Surrogate-model predictions

surrogate r²SCAN+rVV10 run on cubic AuZn(100)/hexagonal TaB2(10-11) stack finished: work of separation = 2.4 J/m2
surrogate r²SCAN+rVV10 run on I4/mcm Hf2Si(211) on Pm-3m YMg(100) finished: work of separation = 2.5 J/m2
surrogate r²SCAN+rVV10 run on hexagonal MoSe2(0001)/orthorhombic CaZrO3(010) stack finished: work of separation = 0.5 J/m2
surrogate r²SCAN+rVV10 run on pyrite-type PdAs2(110)/hexagonal Nb3S4(10-10) stack finished: work of separation = 1.4 J/m2
surrogate r²SCAN+rVV10 run on rhombohedral PdCoO2(01-12)/monoclinic Nb2Se3(10-1) stack finished: work of separation = 0.7 J/m2
surrogate r²SCAN+rVV10 run on hexagonal Nb3Te4(10-10)/orthorhombic BeSiN2(100) stack (remark: this method failed a lab check: work of separation) finished: work of separation = 1.3 J/m2
surrogate r²SCAN+rVV10 run on bcc W(110)/tetragonal Zr9S2(101) stack finished: work of separation = 4.2 J/m2
surrogate r²SCAN+rVV10 run on monoclinic Pd7Se2(100)/orthorhombic Ag3Sn(100) stack finished: work of separation = 2.2 J/m2
surrogate r²SCAN+rVV10 run on tetragonal PtS(101)/cubic BaSnO3(110) stack finished: work of separation = 1.1 J/m2
surrogate r²SCAN+rVV10 run on fcc Co(100)/cubic ZrO2(110) stack (remark: this method failed a lab check: work of separation) finished: work of separation = 1.7 J/m2
surrogate r²SCAN+rVV10 run on CrB-type TaB(010)/tetragonal Mo2B(101) stack finished: work of separation = 5.8 J/m2
surrogate r²SCAN+rVV10 run on CsCl-type LiTl(110)/tetragonal InGaP2(112) [zincblende (110)] stack (remark: this method failed a lab check: work of separation) finished: work of separation = 1 J/m2
surrogate r²SCAN+rVV10 run on Fm-3m Rh(111) on I4/mmm Pt2Si(101) finished: work of separation = 3.4 J/m2
surrogate r²SCAN+rVV10 run on CsCl-type HoHg(110)/cubic ScPt(111) stack finished: work of separation = 2.7 J/m2
surrogate r²SCAN+rVV10 run on perovskite YScO3(110)/cubic Si(110) stack finished: work of separation = 1.7 J/m2
surrogate r²SCAN+rVV10 run on P63mc CdS(10-10) on P4/mmm K2PdCl4(100) finished: work of separation = 0.2 J/m2
surrogate r²SCAN+rVV10 run on monoclinic BiVO4(11-1)/orthorhombic Ca2Si(100) stack finished: work of separation = 1.7 J/m2
surrogate r²SCAN+rVV10 run on fcc Co(110)/fcc Ag(110) stack finished: work of separation = 2.4 J/m2
surrogate r²SCAN+rVV10 run on Ta(110) on a Li2SiO3(100) (lithium metasilicate structure) substrate (remark: this method failed a lab check: a work of adhesion's change between two substrates) finished: work of separation = 0.8 J/m2
surrogate r²SCAN+rVV10 run on cubic Co2MnSi(110)/orthorhombic Cr3C2(100) stack finished: work of separation = 4.3 J/m2
surrogate r²SCAN+rVV10 run on cubic YZn(110)/orthorhombic YGe3(010) stack finished: work of separation = 2.7 J/m2
surrogate r²SCAN+rVV10 run on rhombohedral Y2C(0001)/hexagonal Zn(0001) stack finished: work of separation = 2.2 J/m2
surrogate r²SCAN+rVV10 run on Al(111) on a Si-ended V3Si(111) (A15 structure) substrate (remark: this method has passed no lab check, and failed one on pairs that react) finished: work of separation = 2.8 J/m2
surrogate r²SCAN+rVV10 run on P213 CoSi(111) on 4H SiC(0001)A (remark: this method failed a lab check: work of separation) finished: work of separation = 5.2 J/m2